Estimates, from a fitted model

For each compound: ML-estimated band gap [eV]; ML-estimated hardness [HV]
Ba2Sb2S5 | 2.06 111
Cd0.08Ga0.92Sb0.8Te0.2 | 0.84 373
PdK2I6 | 1.11 61
LaLiCs2Cl6 | 7.42 82
CdTa4NaPO14 | 3.96 829
PTaO4 | 3.66 879
RhBa3S4Cl | 1.79 233
Rb1.5Tl0.5Se5 (space group P212121, no. 19) | 1.68 86
PrY2.55Sm0.45S6 | 2.15 335
BaAg2O2 | 2.85 247
CaBaNF | 2.41 437
Ba4Bi3BrO8 | 3.02 268
Mn0.08Pb0.92Se0.97S0.03 | 0.38 61
InDy3S6 | 2.07 357
CoSn2(CP)6 | 1.88 500
BI2.55H0.45 | 3.77 108
Zn4.72AlSn0.28O7 | 3.36 664
Sr3Na2Ge6O16 | 4.84 639
CdCsCO3F | 4.98 228
Cd0.9Mg0.1S | 2.64 139
Sn2Mg2Dy2O9 | 4.49 923
SmCo0.05In0.95O3 | 3.48 863
TbRbTe4 | 0.93 150
Ho2Ru1.88V0.12O7 | 0.68 1352